Rough figures, taken from calculations and perturbed at random.

The approximate r2SCAN+rVV10 with HSE06 band edges data give the ΔE_v (AlF3 relative to ZnSe) for the AlF3 (10-14)/ZnSe (110) heterointerface as -6.85 eV.
For the ΔE_v (MoSi2N4 relative to AlOCl) of an AlOCl/MoSi2N4 van der Waals heterostructure (remark: this method failed a lab check: barrier for holes), approximate r2SCAN+rVV10 with HSE06 band edges yields 3.05 eV.
Going by approximate r2SCAN with HSE06 band edges, the n-SBH for Au/AlGaSb2 (110) (remark: this method failed a lab check: a barrier's change between two contacts on one III–V crystal; this method failed a lab check: a barrier's change between two nitrides or other such compounds on Si or Ge) should be about 0.5 eV.
Our approximate DFT (r2SCAN) estimate of the energy of the highest-lying transition state in which the impurity atom moves for diffusion of the Sn_In-V_In complex in cubic InP (F-43m, zinc-blende, doubly negative) is 1.93 eV.
